Approximate values from a learned model for real and hypothetical materials:

crystal & space group & theory & remark & result \\
\hline
triclinic Hf5 N17 O4 Sb14 & P-1, No. 2 & ML-r2SCAN & - & N(E$_F$) 0.073 per eV per atom \\
Sc2Zr2Rh3 & R-3m & ML-r2SCAN & probably metallic, and in good metals electrons carry most of the heat & lower limit of lattice thermal conductivity 0.826 W/(m·K) \\
tetragonal Al2 Pd1 Ti2 & P4/mbm, No. 127 & ML-r2SCAN & - & E$_{coh}$ with spin-orbit coupling 4.66 eV atom⁻¹ \\
monoclinic ordered Cs$_{0.5}$Rb$_{0.5}$F$_2$ & C2/c, No. 15 & ML-r2SCAN+U shifted to the HSE06 gap & - & predicted optical absorption onset relative to E$_g$ 0.026 eV \\